Estimated by a model fitted to DFT

According to ML-r2SCAN+rVV10, cubic LiZn(100) grown on cubic FeNi₃(111) has an interface separation energy of 2.8 J m⁻². According to ML-r2SCAN+rVV10, tetragonal LaOF(100) grown on orthorhombic InI(010) has an interface separation energy of 0.58 J m⁻². According to ML-r2SCAN+rVV10, orthorhombic SrNbO₃(100) grown on monoclinic Bi₂In₄S₉(001) (remark: this method failed a lab check: work of separation) has an interface separation energy of 1.99 J m⁻². At the ML-r2SCAN+rVV10 level, P63/mmc Os(0001) on C2/c ZnSiO3(100) (remark: this method failed a lab check: work of separation) shows an interface separation energy of 1.35 J m⁻². According to ML-r2SCAN+rVV10, cubic ZrN(100) grown on orthorhombic As₂SO₆(001) (remark: this method failed a lab check: work of separation) has an interface separation energy of 2.03 J m⁻². At the ML-r2SCAN+rVV10 level, tetragonal Ga₂Te₅(100) grown on tetragonal SrZnF₄(112) shows an interface separation energy of 0.36 J m⁻². According to ML-r2SCAN+rVV10, tetragonal MoSi₂(001) grown on orthorhombic BeAl₂O₄(010) (remark: this method failed a lab check: work of separation) has an interface separation energy of 1.63 J m⁻². According to ML-r2SCAN+rVV10, rhombohedral Bi₄Se₃(0001) grown on hexagonal PdTe(10-10) has an interface separation energy of 0.41 J m⁻². According to ML-r2SCAN+rVV10, Cu(111) on a NaCl(110) (rock salt structure) substrate (remark: this method failed a lab check: a work of adhesion's change between two substrates) has a work of interfacial separation per unit area of 0.56 J m⁻². According to ML-r2SCAN+rVV10, cubic Na₃OCl(100) grown on GaSe(0001) (P-6m2) has an interface separation energy of 0.33 J m⁻². According to ML-r2SCAN+rVV10, hexagonal Zr(10-11) grown on tetragonal ZnF₂(101) (remark: this method failed a lab check: work of separation) has an interface separation energy of 3.08 J m⁻². According to ML-r2SCAN+rVV10, cubic V₃Sb(100) grown on cubic V₃Ge(111) has an interface separation energy of 4.55 J m⁻².